Calculated results with some random noise added

| Formula | Space group | Case | Theory | Remark | Result |
|---|---|---|---|---|---|
| 2H-WSe₂ | P6₃/mmc | substitutional rhenium impurity at the tungsten site paired with a substitutional nitrogen impurity at the selenium site | approximate HSE06 | at or just beyond a band edge in HSE06 | transition level above valence band (0/-1) 1.36 eV |
| CaF2 | Fm-3m | Na on Ca's site next to interstitial F | approximate HSE06 | - | transition level above valence band (+1/0) 1.06 eV |